# Estimates from a network trained on simulations for possibly hypothetical materials (not calculations)

With ML-r²SCAN with HSE06 band edges, we obtain for N on Sb's site in YPdSb [F-43m] (remark: further charges may be stable) a (0/-) acceptor level above the valence band of 0.1 eV. Calculations on a Tl$_{\mathrm{Pb}}$ center in lead telluride [Fm-3m, cubic] with ML-r²SCAN+rVV10 with HSE06 band edges (remark: further charges may be stable) yield a (0/-) acceptor level above the valence band of 0.0 eV. With ML-hybrid DFT (HSE06), we obtain for a V$_{\mathrm{Ge}}$ center in CaZnGe$_{2}$O$_{6}$ [C2/c, monoclinic] (remark: further charges may be stable) a (0/-) acceptor level above the valence band of 2.3 eV. With ML-hybrid DFT (HSE06), we obtain for a Mg$_{\mathrm{Ga}}$ center in Ga$_{2}$SiS [I-42d, tetragonal] (remark: further charges may be stable) a (0/-) acceptor level above the valence band of 0.7 eV. Calculations on a P$_{\mathrm{Se}}$ center in BiRhSe [P2$_{1}$3, cubic] with ML-hybrid DFT (HSE06) (remark: further charges may be stable) yield a (0/-) acceptor level above the valence band of 0.0 eV. Calculations on O on P's site in Ga7AlP8 [F-43m] with ML-hybrid DFT (HSE06) (remark: further charges may be stable) yield a (0/-) acceptor level above the valence band of 1.6 eV. With ML-r²SCAN with HSE06 band edges, we obtain for an Al$_{\mathrm{Mg}}$ center in Mg$_{3}$Al$_{2}$N$_{4}$ [C2/c, monoclinic] (remark: further charges may be stable) a (0/-) acceptor level above the valence band of 3.9 eV. With ML-hybrid DFT (HSE06), we obtain for a N$_{\mathrm{O}}$ center in rhombohedral double perovskite Ba$_{2}$BiSbO$_{6}$ (remark: further charges may be stable) a (0/-) acceptor level above the valence band of 0.7 eV. With ML-hybrid DFT (HSE06), we obtain for Li on Sr's site in Sr3(AsO4)2 [R-3m] (remark: further charges may be stable) a (0/-) acceptor level above the valence band of 0.7 eV. Calculations on a V$_{\mathrm{As}}$ center in ordered MgSnAs$_{1.5}$P$_{0.5}$ [C2, monoclinic] with ML-DD-RSH-CAM (remark: further charges may be stable) yield a (0/-) acceptor level above the valence band of 1.0 eV. Calculations on La on Ca's site in CaTiSiO5 [C2/c] with ML-hybrid DFT (HSE06) (remark: further charges may be stable) yield a (0/-) acceptor level above the valence band of 4.7 eV. Calculations on a Li$_{\mathrm{Cd}}$ center in BeCd$_{4}$Se$_{5}$ [I-4, tetragonal] with ML-r²SCAN+rVV10 with HSE06 band edges (remark: further charges may be stable) yield a (0/-) acceptor level above the valence band of 0.1 eV. Calculations on a Mn$_{\mathrm{Sn}}$ center in calcium orthostannate [Pbam, orthorhombic] with ML-r²SCAN with HSE06 band edges (remark: further charges may be stable) yield a (0/-) acceptor level above the valence band of 3.1 eV. Calculations on Pt on Sr's site in Sr2AlGeP [P21/m] with ML-r²SCAN+rVV10 with HSE06 band edges (remark: further charges may be stable) yield a (0/-) acceptor level above the valence band of 0.3 eV. With ML-r²SCAN with HSE06 band edges, we obtain for a P$_{\mathrm{N}}$ center in barium azide [P2$_{1}$/m, monoclinic] (remark: further charges may be stable) a (0/-) acceptor level above the valence band of 3.1 eV. With ML-DD-RSH-CAM, we obtain for a Si$_{\mathrm{P}}$ center in ordered In$_{0.5}$Al$_{0.5}$P [Cm, monoclinic] (remark: further charges may be stable) a (0/-) acceptor level above the valence band of 0.5 eV. Calculations on a Li$_{\mathrm{Sr}}$ center in SrGa$_{2}$Ge$_{2}$O$_{8}$ [P2$_{1}$/c, monoclinic] with ML-r²SCAN with HSE06 band edges (remark: further charges may be stable) yield a (0/-) acceptor level above the valence band of 1.7 eV. With ML-hybrid DFT (HSE06), we obtain for a Ge$_{\mathrm{Sb}}$ center in Hf$_{2}$Pd$_{2}$AlSb [I-42d, tetragonal] (remark: further charges may be stable) a (0/-) acceptor level above the valence band of 0.0 eV. With ML-r²SCAN with HSE06 band edges, we obtain for an O$_{\mathrm{P}}$ center in CaIn$_{2}$P$_{2}$ [P6$_{3}$/mmc, hexagonal] (remark: further charges may be stable) a (0/-) acceptor level above the valence band of 0.4 eV. Calculations on a N$_{\mathrm{S}}$ center in copper tungsten sulfide [I-42m, tetragonal] with ML-r²SCAN+rVV10 with HSE06 band edges (remark: further charges may be stable) yield a (0/-) acceptor level above the valence band of 0.9 eV. Calculations on K vacancy in K3SmSb2O6 [P-3m1] with ML-r²SCAN with HSE06 band edges (remark: further charges may be stable; 4f levels left out) yield a (0/-) acceptor level above the valence band of 0.7 eV. With ML-DD-RSH-CAM, we obtain for an As$_{\mathrm{S}}$ center in boron disulfide [P2$_{1}$/c, monoclinic] (remark: further charges may be stable) a (0/-) acceptor level above the valence band of 2.8 eV. With ML-DD-RSH-CAM, we obtain for O vacancy in BaY2Si3O10 [P-1] (remark: further charges may be stable) a (0/-) acceptor level above the valence band of 8.1 eV. Calculations on Eu on Zr's site in Mg3ZrO5 [P21/c] with ML-r²SCAN with HSE06 band edges (remark: further charges may be stable) yield a (0/-) acceptor level above the valence band of 2.4 eV. With ML-hybrid DFT (HSE06), we obtain for a Si$_{\mathrm{Al}}$ center in aluminum phosphide [P6$_{3}$mc, hexagonal] (remark: further charges may be stable) a (0/-) acceptor level above the valence band of 2.5 eV. Calculations on a Rh$_{\mathrm{Ga}}$ center in ordered CuGaTe$_{1.5}$S$_{0.5}$ [C2, monoclinic] with ML-r²SCAN+rVV10 with HSE06 band edges (remark: further charges may be stable) yield a (0/-) acceptor level above the valence band of 0.6 eV. Calculations on a Si$_{\mathrm{B}}$ center in boron thiophosphate [I222, orthorhombic] with ML-r²SCAN+rVV10 with HSE06 band edges (remark: further charges may be stable) yield a (0/-) acceptor level above the valence band of 2.3 eV. Calculations on a W$_{\mathrm{As}}$ center in magnesium germanium arsenide [I-42d, tetragonal] with ML-r²SCAN+rVV10 with HSE06 band edges (remark: further charges may be stable) yield a (0/-) acceptor level above the valence band of 0.9 eV. With ML-hybrid DFT (HSE06), we obtain for Fe on Nb's site in NbRuAs [F-43m] (remark: further charges may be stable) a (0/-) acceptor level above the valence band of 0.3 eV. Calculations on Fe on Ga's site in GaAlSb2 [I-42d] with ML-DD-RSH-CAM (remark: further charges may be stable) yield a (0/-) acceptor level above the valence band of 0.3 eV. With ML-hybrid DFT (HSE06), we obtain for a Mo$_{\mathrm{Ta}}$ center in orthorhombic tantalum(V) nitride (remark: further charges may be stable) a (0/-) acceptor level above the valence band of 2.0 eV. With ML-hybrid DFT (HSE06), we obtain for a V$_{\mathrm{Cd}}$ center in CaCd$_{2}$As$_{2}$ [P-3m1, trigonal] (remark: further charges may be stable) a (0/-) acceptor level above the valence band of 0.0 eV.